Approximate values from a learned model for known or invented materials:

cubic Rb2PtH6 [#225] / ML-r²SCAN+rVV10 / formation enthalpy: -0.45 eV/atom
rhombohedral Lu5Tl4B8 (01-15) [#166] / ML-DFT-r2SCAN / surface energy: 1.24 J/m²